Estimates, from a fitted model

# ML-estimated θ_D [K]; ML-estimated melting point T_m [K]; ML-estimated volume per atom [Å^3]; ML-estimated formation enthalpy [eV per atom]
Rb2Se4Ge3, 160, 831, 30.5, -0.69
Rb2TlPd0.18Au2.82, 130, 842, 28.9, -0.26
SrCa2As2, 270, 1715, 30.2, -1.33
LaPd4P3, 280, 1493, 16.47, -0.84
P2/c ReBr4, 120, 584, 29.5, -0.47
Sr2Cu2Cd(TeO)2, 210, 1368, 19.81, -1.51
Ta0.75Mo0.25B2, 670, 3100, 8.76, -0.60
GaClO, 280, 1004, 18.45, -1.89
NiO2, 470, 1279, 9.76, -0.77
PtSb1.6Sn0.4, 250, 1317, 22.6, -0.51
Ge3Se, 230, 821, 22.6, -0.14
Zr5GeAs3, 360, 2282, 18.86, -1.16
SrSiTeO6, 480, 1726, 12.83, -2.44
HoBiS2O, 220, 1507, 21.0, -1.84
KZnBr3, 140, 618, 31.0, -1.53
Tl2WO4, 150, 876, 19.34, -1.65
Dy4InMn2Ge4, 280, 1706, 20.6, -0.74
Sn3Fe, 260, 922, 20.8, -0.02
BaCu2SnS2Te2, 220, 1096, 26.7, -0.78
P6/mmm TmAl2Ru3, 330, 2109, 16.06, -0.54
Fe1.11S0.08Te0.92, 200, 1153, 20.4, -0.19
AgTe3.9Ir2S0.1, 150, 1238, 24.2, -0.25
Li2ZrCuBr8, 160, 674, 26.6, -1.40
SrAgIn2, 210, 1032, 25.8, -0.38
RbLa3Sn7As2Os2, 210, 1451, 26.2, -0.63
Ni5PSn, 360, 1411, 12.31, -0.37
Au0.19Pd0.81Te2, 210, 983, 24.5, -0.27
BaRh2Bi2, 150, 1350, 25.0, -0.52
C2/c Na0.1B2Tl1.9S7, 190, 696, 22.1, -0.37
Mn2B5O9F, 720, 1428, 9.22, -2.65
CeSn4, 200, 1154, 26.7, -0.48
Ti2AlC0.3N0.7, 720, 2312, 13.18, -1.09